# Learned estimates of DFT results for real and hypothetical materials (not calculations)

[ML-r2SCAN] YRhIn3 intermetallic (Pnma), (102) face: work function = 3.91 eV
[ML-r²SCAN+rVV10 with HSE06 band edges] film of ZrTe (10-11) [P-6m2] on AgCd2GaS4 (100) [Pmn2_1] (remark: this method failed a lab check): barrier height ΦBn = 0.27 eV
[ML-r²SCAN with HSE06 band edges] Ni4B3/GaSb (110) contact (remark: this method failed a lab check): barrier height ΦBn = 0.25 eV
[ML-r²SCAN+rVV10 with HSE06 band edges] Ir(111) on Si2N2O(110) (sinoite structure): barrier height ΦBn = 4.56 eV
[ML-r2SCAN] amorphous S oxynitride with 16% N (remark: a learned potential made the glass): formation energy per atom = -1.73 eV per atom
[ML-r2SCAN] ZrRu3Ga2 (P4/mmm): predicted energy band gap = 0.00 eV
[ML-r2SCAN] PrHfPt (P4/nmm), (110) surface: surface energy = 1.38 J/m2
[ML-HSE06] K2Au2SnS4 (P-1), N on S's site (remark: further charges may be stable): acceptor ionization energy (0/-) = 1.59 eV